Surrogate-model predictions

{"compound": "Pm3̄m LuMg(110) covered by Pm3̄m LiTl(100)", "method": "ML-predicted r2SCAN+rVV10", "work per unit area to separate the interface into two free surfaces [J/m²]": 1.82}
{"compound": "Fd3̄m Ge(110) covered by Immm V₃B₄(001)", "method": "ML-predicted r2SCAN+rVV10", "remark": "this method failed a lab check: work of separation", "work per unit area to separate the interface into two free surfaces [J/m²]": 3.79}
{"compound": "P1̄ In₄Sn₃O₁₂(011̄) covered by Fm3̄m PaN(111)", "method": "ML-predicted r2SCAN+rVV10", "remark": "this method failed a lab check: work of separation", "work per unit area to separate the interface into two free surfaces [J/m²]": 6.84}
{"compound": "Pm-3m SmRh(100) on Fm-3m Co2MnSi(111)", "method": "ML-predicted r2SCAN+rVV10", "work per unit area to separate the interface into two free surfaces [J/m²]": 4.34}
{"compound": "F4̄3m LiAlGe(110) covered by I4̄ Ni₃P(110)", "method": "ML-predicted r2SCAN+rVV10", "remark": "this method failed a lab check: work of separation", "work per unit area to separate the interface into two free surfaces [J/m²]": 2}
{"compound": "R3m GeTe(11-20) on R-3c LaAlO3(11-20)", "method": "ML-predicted r2SCAN+rVV10", "work per unit area to separate the interface into two free surfaces [J/m²]": 0.71}
{"compound": "P3̄m1 HfS₂(0001) covered by P6₃mc ZnS(0001)A [4H polytype]", "method": "ML-predicted r2SCAN+rVV10", "work per unit area to separate the interface into two free surfaces [J/m²]": 0.1}
{"compound": "P63/mmc NiAs(10-10) on I-42d CuGaSe2(101)", "method": "ML-predicted r2SCAN+rVV10", "remark": "this method failed a lab check: work of separation", "work per unit area to separate the interface into two free surfaces [J/m²]": 0.7}